Estimated by a model fitted to DFT

ML-DFT-HSE06 run on silicon-I, nickel–sulfur defect pair (Ni_{i}–S_{Si}) (remark: shallow levels aren't counted) finished: transition level above valence band (+1/0) = 0.68 eV
ML-estimated DFT-HSE06 run on orthorhombic disilicon dinitride oxide, vacancy-assisted diffusion of substitutional sulfur on nitrogen sites, neutral finished: migration barrier = 5.01 eV
ML-predicted DFT-HSE06 run on w-aluminum nitride, iron–arsenic defect pair (Fe_{Al}–As_{N}) (remark: shallow levels aren't counted) finished: transition level above valence band (+1/0) = 1.86 eV
ML-estimated DFT-HSE06 run on bixbyite yttria, nitrogen–carbon defect pair (N_{O}–C_{O}) finished: binding energy (positive if they attract) (C_O(-2) + N_O(-1) → C_O–N_O(-3)) = -0.44 eV
ML-DFT-HSE06 run on alpha-gallium(III) nitride, vacancy–vacancy defect pair (V_{Ga}–V_{Ga}) finished: binding energy (positive if they attract) (v_Ga(0) + v_Ga(+1) → v_Ga–v_Ga(+1)) = 1 eV
ML-predicted DFT-HSE06 run on low quartz (silicon dioxide), oxygen–phosphorus defect pair (O_{i}–P_{O}) finished: binding energy (positive if they attract) (P_O(+2) + O_i(+1) → P_O–O_i(+3)) = 5.05 eV
ML-estimated DFT-HSE06 run on C [Fd-3m], interstitial Co next to interstitial K finished: binding energy (positive if they attract) (Fermi level at the conduction band's bottom) = 2.04 eV
ML-DFT-HSE06 run on polar orthorhombic hafnia [Pca21], copper–aluminum defect pair (Cu_{i}–Al_{Hf}) (remark: shallow levels aren't counted) finished: transition level below conduction band (0/-2) = 0.84 eV
ML-predicted DFT-HSE06 run on cubic scandia [Ia-3], nitrogen–antimony defect pair (N_{i}–Sb_{Sc}) finished: binding energy (positive if they attract) (between neutral defects) = 1.75 eV
estimated DFT-HSE06 run on monoclinic gallium(III) oxide, chromium–germanium defect pair (Cr_{i}–Ge_{Ga}) finished: binding energy (positive if they attract) (Ge_Ga(+1) + Cr_i(+2) → Ge_Ga–Cr_i(+3)) = -0.78 eV
ML-predicted DFT-HSE06 run on hexagonal La2O3 [P-3m1], B on La's site next to interstitial Li finished: binding energy (positive if they attract) (B_La(-2) + Li_i(-1) → B_La–Li_i(-3)) = 1.5 eV
ML-predicted DFT-HSE06 run on hexagonal boron nitride, fluorine–chlorine defect pair (F_{i}–Cl_{N}) (remark: shallow levels aren't counted) finished: transition level above valence band (+1/0) = 4.76 eV